Calculated results with some random noise added

Formula	Space group	System	Functional	Remark	Result
wurtzite AlN	-	Mg atom occupying an Al site paired with S at a N site	approximate HSE06	at or just beyond a band edge in HSE06	0/-1 transition level relative to the CBM (downward) -0.1 eV
monoclinic Ga2O3	-	O monovacancy as a nearest neighbour of S occupying one O site	approximate HSE06	-	E_C − ε(+4/+2) 3.38 eV
silicon	-	In on the Si site	approximate HSE06	-	0/-1 thermodynamic level below the CBM 0.57 eV
monoclinic HfO2	P21/c	W on Hf's site next to a vacancy of O	approximate HSE06	-	+3/+2 level below the conduction band minimum 2.51 eV
zinc-blende GaSb	F-43m	Be on Ga's site next to interstitial H	approximate HSE06	at or just beyond a band edge in HSE06	0/-2 level below the conduction band minimum 0.11 eV
bixbyite Y2O3	-	single O vacancy directly beside an interstitial H atom	approximate HSE06	the atom fills the vacancy	charge transition level (+3/+1) below the conduction band minimum 4.24 eV